Formula  Symmetry  Method  Electronic permittivity
Cr₂PdRbO₈  #147  ML-r²SCANh  4.82